Machine-learning estimates for real and hypothetical materials (not first-principles results).

According to ML-r²SCAN, a (1 1 1)-oriented surface of HfZrFeCo (space group F-43m) has a WF of 3.42 eV. According to ML-r2SCAN, quasi-harmonic to first order, Y2Zr15N16O3 (space group R3m) has a mean linear thermal expansion coefficient at 300 K from r2SCAN of 7.2 ppm/°C. According to ML-r²SCAN, a substitutional Ca impurity at the Ge site (CaGe) in germania (GeO2) (space group P4_2/mnm) (remark: further charges may be stable) has an acceptor level (0/1-) above Ev of 0.59 eV. At the ML-r2SCAN+rVV10 level, a (10-10)-oriented surface of Zr5Sb3 (space group P6_3/mcm) shows a WF of 4.18 eV.